formula	space group	method	predicted energy gap [eV]
K2RbZn2IrCl7F3	P-1, No. 2	ML-HSE06	4.06
Tl2MgO2	R-3m, No. 166	ML-GW (G₀W₀@r2SCAN)	1.83
Na3Eu3GaP4	P63mc	ML-HSE06	0.65
ScNiCuGa	Imm2, No. 44	ML-HSE06	0.00
Li2PbMgSe4	I-4	ML-HSEsol	1.91
CoTa2O6	P321	ML-HSE06	3.86
MgZnInOF5	Pca21	ML-HSE06	4.09
Rb2Tl3NpO6	C2/m	ML-HSE06	2.35
In2O	Fmmm	ML-HSE06+D3	0.00
C30H16CuBr6O2	P-1, No. 2	ML-HSE06	2.35
C14H22Se2Sn	Cmcm, No. 63	ML-HSE06	3.04
Ag24OS7F8	Aem2, No. 39	ML-HSE06	1.00